Estimated by a model fitted to DFT

compound, symmetry, case, functional, remark, result
periclase (MgO), -, Ge on Mg's site next to Hf on Mg's site, estimated HSE06, -, energy released by the reaction Ge_Mg(+2) + Hf_Mg(+2) → Ge_Mg–Hf_Mg(+4) -1.56 eV
monoclinic Ga2O3, -, nearest-neighbor pair of a gallium vacancy and substitutional niobium on the gallium sublattice, ML-HSE06, shallow levels aren't counted, charge transition level (+2/+1) below the conduction band minimum 3.49 eV
cubic Y2O3, Ia-3, Sb substituting for Y and substitutional Ge on the Y site side by side, ML-estimated HSE06, -, binding energy with pair and constituents neutral 0.7 eV
ZrO2, -, "Mg_Zr with a neighbouring V_Zr, q = -6, tetragonal", surrogate r2SCAN, -, migration enthalpy 2.56 eV
"Hf0.5Zr0.5O2 in hafnia's polar orthorhombic form, with Hf and Zr in alternate (001) planes", -, Sc on Hf's site next to Si on Zr's site, surrogate HSE06, -, reaction energy gain for Sc_Hf(-1) + Si_Zr(-2) → Sc_Hf–Si_Zr(-3) -0.13 eV
wurtzite GaN, -, nearest-neighbor pair of interstitial K and a Ga atom at an interstitial site, ML-estimated HSE06, -, Fermi-level-dependent binding energy at the valence band's top -1.03 eV
CuAu-I ordered InGaAs2, P-4m2, "one In atom in place of a host Ga atom paired with the Mg-on-Ga substitution at nearest-neighbour distance, an ordered alloy", ML-estimated HSE06, -, binding energy (positive if they attract) (between neutral defects) -0.05 eV
zinc-blende GaAs, -, first-neighbour pair formed by the Na interstitial and substitutional Be on the Ga site, ML-estimated HSE06, -, binding energy of the pair in charge state 0 0.34 eV
wurtzite AlN, -, As_N-N_i complex, ML-estimated HSE06, -, defect-pair binding energy for As_N(+2) + N_i(+2) → As_N–N_i(+4) 1.21 eV
bixbyite Sc2O3, -, Li occupying one Sc site adjacent to the Ni_i defect, surrogate HSE06, shallow levels aren't counted, energy of the -1/-2 transition above the valence band top 4.24 eV
α-Al2O3, R-3c, Ge_Al-Se_O pair, surrogate HSE06, shallow levels aren't counted, ε(-1/-2) − E_V 7.56 eV
wurtzite ZnO, -, complex of Al at a Zn site and Fe in place of one Zn atom, ML-predicted HSE06, -, binding energy of the +1 complex 0.04 eV
La₂O₃, P3̄m1, "interstitial vanadium diffusion, hexagonal, +1 charge state", ML-predicted r²SCAN, -, migration barrier 1.35 eV
C, Fd-3m, "interstitial Zn diffusion, diamond-cubic, charge +2", ML-HSE06, -, hopping barrier for long-range diffusion 1.29 eV
2H-WSe2, -, complex of the Ta_W substitutional defect and Mg on the W sublattice at nearest-neighbour separation, estimated HSE06, shallow levels aren't counted, energy of the 0/-1 transition below the conduction band bottom 1.22 eV
β-trisilicon tetranitride, -, pair made of an interstitial vanadium atom and a Be atom occupying a Si lattice site, ML-DFT-HSE06, -, binding energy of the complex (positive if bound) for Fermi level in the middle of the gap 2.97 eV
Y3Al5O12, Ia-3d, "interstitially diffusing Ca with charge +2, garnet", estimated r2SCAN, -, migration barrier 0.89 eV
rhombohedral LaAlO3, R-3c, B_Al-S_O complex, estimated HSE06, -, complex binding energy with E_F at the valence band's top 1.52 eV
α-quartz SiO2, P3221, Br substituting for O next to the Lu_Si substitutional defect, surrogate HSE06, shallow levels aren't counted, "+1/0 level, VBM-referenced 1.37 eV"
cuprite (Cu2O), -, Sc on Cu's site next to interstitial Fe, ML-HSE06, -, neutral-state association energy -0.04 eV
monoclinic HfO2, P21/c, Cu_Hf-Mo_Hf pair, estimated HSE06, -, charge-conserving binding energy for Cu_Hf(-2) + Mo_Hf(+1) → Cu_Hf–Mo_Hf(-1) 1.25 eV
InGaZnO4, P2/m, "interstitial Ga beside substitutional Nb on the In sublattice, an ordered alloy", estimated HSE06, shallow levels aren't counted, ε(+2/+1) above the valence band maximum 2.78 eV
HfSiO4, -, "Ru atom at an interstitial site with charge +4, zircon-type", surrogate HSE06, -, migration barrier 1.47 eV
bixbyite In2O3, -, Ag on In's site next to interstitial O, ML-HSE06, shallow levels aren't counted, energy of the 0/-1 transition below the conduction band bottom 0.86 eV
"SiGe, ordered as zinc blende (the real alloy is random)", -, C_Ge-P_Ge complex, ML-estimated HSE06, -, neutral complex dissociation energy -0.05 eV
fluorite CaF2, -, "Re on the Ca site paired with a Ca vacancy, q = -1", estimated HSE06, -, migration barrier 2.48 eV
Si-I, -, 1NN complex of substitutional Y on the Si site with the In-on-Si substitution, ML-estimated HSE06, -, pair binding energy (In_Si(-1) + Y_Si(0) → In_Si–Y_Si(-1)) 0.57 eV
tetragonal SrTiO3, -, Al_Sr-Ca_Ti pair, ML-predicted HSE06, -, binding energy (positive if they attract) (Fermi level at mid-gap) 0.38 eV
orthorhombic Si2N2O, -, C_N-Cu_i pair, surrogate HSE06, -, fixed-charge binding energy (q = +1) 0.79 eV
YOF, -, "+1 state of Mn in interstitial configuration, rhombohedral", ML-predicted r2SCAN, -, migration enthalpy 1.98 eV
SnO2, -, "+6 state of Mo atom at an interstitial site, rutile", ML-r2SCAN, -, migration energy 1.3 eV
zinc-blende ZnSe, -, Nb on interstitial sites [+2], ML-estimated r2SCAN, -, long-range migration barrier 1.42 eV